Output of a DFT surrogate for materials that may not exist.

* Cu2 Si1 Ti1 (No. 141), Cu–Ti exchange defect, charge: 0: ML-DFT (r2SCAN) energy required to interchange two atoms on nearby lattice sites 1.8 eV
* As2 Co1 Rh1 (No. 11), Rh–As exchange defect, charge: 0: ML-DFT (r2SCAN) energy required to interchange two atoms on nearby lattice sites 2.8 eV
* Mg3 P6 Sn1 (No. 188), Sn–Mg exchange defect, charge: 0: ML-DFT (r2SCAN) energy required to interchange two atoms on nearby lattice sites 0.8 eV
* InGa3Sb3As (Pccn), As and Sb on each other's sites, charge: 0: ML-r2SCAN+rVV10 energy required to interchange two atoms on nearby lattice sites -0.1 eV
* Fe1 Ga1 Rh2 (No. 225), Ga–Fe exchange defect, charge: 0: ML-DFT (r2SCAN) energy required to interchange two atoms on nearby lattice sites 0.4 eV
* Mg3 Mo4 O16 Sr1 (No. 61), Mg–Mo exchange defect, charge: 0: ML-DFT (r2SCAN) energy required to interchange two atoms on nearby lattice sites 4.8 eV
* Ca1 Sb2 (No. 140), Sb–Ca exchange defect, charge: 0: ML-DFT (r2SCAN) energy required to interchange two atoms on nearby lattice sites 2.2 eV
* Ag2 La1 (No. 139), Ag–La exchange defect, charge: 0: ML-DFT (r2SCAN) energy required to interchange two atoms on nearby lattice sites 2.3 eV
* Ra2CoSi2O7 (C2/c), Ra and Si on each other's sites, charge: 0: ML-r2SCAN+U energy required to interchange two atoms on nearby lattice sites 6.0 eV
* Co1 Cu6 Ge1 S8 (No. 216), Co–Ge exchange defect, charge: 0: ML-DFT (r2SCAN) energy required to interchange two atoms on nearby lattice sites 0.7 eV
* TaOsP (P-62m), Os and Ta on each other's sites, charge: 0: ML-DFT (r2SCAN) energy required to interchange two atoms on nearby lattice sites 2.0 eV
* Ag3 Be6 Co2 Ge3 (No. 139), Ag–Ge exchange defect, charge: 0: ML-DFT (r2SCAN) energy required to interchange two atoms on nearby lattice sites 0.3 eV
* LiEu4P3N6 (Im-3m), Eu and Li on each other's sites, charge: 0: ML-DFT (r2SCAN) energy required to interchange two atoms on nearby lattice sites 1.4 eV
* Ni3 Pt5 (No. 123), Pt–Ni exchange defect, charge: 0: ML-DFT (r2SCAN) energy required to interchange two atoms on nearby lattice sites 0.2 eV
* Fe2 Mn1 Zn1 (No. 51), Fe–Mn exchange defect, charge: 0: ML-DFT (r2SCAN) energy required to interchange two atoms on nearby lattice sites 0.0 eV
* Sc5Pd4Ag (P4/mmm), Ag and Pd on each other's sites, charge: 0: ML-DFT (r2SCAN) energy required to interchange two atoms on nearby lattice sites 0.0 eV